Ba4Sb2O9 (P2_1/c) | ML-DFT (r2SCAN) | ε_s 18
DyBi2O4F (P4/mmm) | ML-DFT (r2SCAN) | ε_s 29